Estimated by a model fitted to DFT

With estimated HSE06, we obtain for the (Sb_{C}–P_{C}) defect complex in 4H-silicon carbide (remark: shallow levels aren't counted) a (+2/0) thermodynamic transition level above the valence band edge of 3.01 eV. Calculations on Be on C's site next to interstitial vanadium (V, which isn't a vacancy) in C (space group Fd-3m) with ML-estimated HSE06 yield an association energy for Fermi level at the valence band maximum (positive means attraction) of 4.31 eV. Calculations on the (Cr_{i}–As_{O}) defect complex in monoclinic zirconia (space group P21/c) with ML-HSE06 (remark: shallow levels aren't counted) yield a (+8/+7) thermodynamic transition level above the valence band edge of 1.08 eV. Calculations on Lu on Hf's site next to interstitial Mn in monoclinic HfO2 (space group P21/c) with ML-estimated HSE06 (remark: shallow levels aren't counted) yield a (+3/+2) thermodynamic transition level below the conduction band edge of 4 eV. With ML-HSE06, we obtain for the (C_{O}–Al_{La}) defect complex in A-type lanthanum oxide (remark: shallow levels aren't counted) a (-1/-2) thermodynamic transition level above the valence band edge of 3.65 eV. With ML-HSE06, we obtain for Be on Al's site next to Ca on Al's site in theta-Al2O3 (space group C2/m) an association energy for neutral defects (positive means attraction) of 1 eV. With ML-predicted HSE06, we obtain for the (O_{i}–S_{O}) defect complex in bixbyite indium oxide an association energy for S_{O} (q = 0) + O_{i} (q = 0) -> (S_{O}-O_{i}) (q = 0) (positive means attraction) of 0.95 eV. With ML-HSE06, we obtain for the (B_{Ga}–B_{Ga}) defect complex in alpha-gallium nitride an association energy for B_{Ga} (q = 0) + B_{Ga} (q = 0) -> (B_{Ga}-B_{Ga}) (q = 0) (positive means attraction) of -0.05 eV. Calculations on the (P_{B}–C_{N}) defect complex in h-boron nitride (space group P63/mmc) with ML-predicted HSE06 yield an association energy for Fermi level at the conduction band minimum (positive means attraction) of 0.35 eV. With ML-predicted HSE06, we obtain for the (O_{i}–Mn_{i}) defect complex in diamond cubic silicon (space group Fd-3m) an association energy for neutral defects (positive means attraction) of 0.65 eV. Calculations on the (Te_{N}–Lu_{Si}) defect complex in beta-silicon nitride with ML-predicted HSE06 (remark: shallow levels aren't counted) yield a (+1/0) thermodynamic transition level above the valence band edge of 1.36 eV. Calculations on P migration by the vacancy mechanism in Ge (space group Fd-3m) (diamond-cubic, on Ge's site, paired with a vacancy of Ge, charge -1) with ML-predicted HSE06 yield a migration barrier of 1.61 eV. Calculations on the (Sc_{Si}–Hf_{Si}) defect complex in alpha-quartz silica (space group P3221) with surrogate HSE06 yield an association energy for Hf_{Si} (q = 0) + Sc_{Si} (q = +1) -> (Hf_{Si}-Sc_{Si}) (q = +1) (positive means attraction) of 0.67 eV. With ML-predicted HSE06, we obtain for the (Sr_{Ga}–Si_{In}) defect complex in CuAu-type In0.5Ga0.5As (an ordered alloy) an association energy for neutral defects (positive means attraction) of 1.16 eV. Calculations on the (Zn_{Al}–Sn_{Al}) defect complex in 2H-aluminum nitride with surrogate HSE06 yield an association energy for Sn_{Al} (q = -1) + Zn_{Al} (q = -1) -> (Sn_{Al}-Zn_{Al}) (q = -2) (positive means attraction) of -0.31 eV. With ML-estimated HSE06, we obtain for the (N_{i}–Ga_{Ca}) defect complex in cubic calcium fluoride an association energy for Ga_{Ca} (q = +1) + N_{i} (q = +1) -> (Ga_{Ca}-N_{i}) (q = +2) (positive means attraction) of 0.25 eV. With ML-estimated HSE06, we obtain for the (Fe_{Hf}–Fe_{Hf}) defect complex in ordered Hf0.5Zr0.5O2 (space group Pc) (an ordered alloy) an association energy for Fermi level at the host's own trapped hole's level (positive means attraction) of -0.09 eV. Calculations on the (Ni_{i}–P_{Ge}) defect complex in zinc-blende Si0.5Ge0.5 (space group F-43m) (an ordered alloy) with estimated HSE06 (remark: shallow levels aren't counted) yield a (0/-1) thermodynamic transition level above the valence band edge of 1.1 eV. Calculations on tantalum hopping between interstitial positions in zircon-type hafnium silicate (charge state +4) with ML-r²SCAN yield a migration barrier of 1.42 eV. With estimated HSE06, we obtain for the (Ni_{i}–C_{i}) defect complex in gallium antimonide-I an association energy for Fermi level at the valence band maximum (positive means attraction) of 0.45 eV. Calculations on Ge on B's site next to Se on As's site in cubic BAs (space group F-43m) with ML-estimated HSE06 (remark: shallow levels aren't counted) yield a (+2/0) thermodynamic transition level below the conduction band edge of 0.8 eV. Calculations on the (Cl_{Se}–As_{Se}) defect complex in 2H-tungsten diselenide with ML-predicted HSE06 yield an association energy for neutral defects (positive means attraction) of 1.56 eV. With ML-predicted HSE06, we obtain for Re on In's site next to Se on P's site in zinc-blende InP (space group F-43m) an association energy for Fermi level in the middle of the gap (positive means attraction) of -0.12 eV. Calculations on the (Se_{S}–N_{S}) defect complex in 2H-tungsten disulfide (space group P63/mmc) with ML-HSE06 yield an association energy for N_{S} (q = 0) + Se_{S} (q = 0) -> (N_{S}-Se_{S}) (q = 0) (positive means attraction) of -0.02 eV.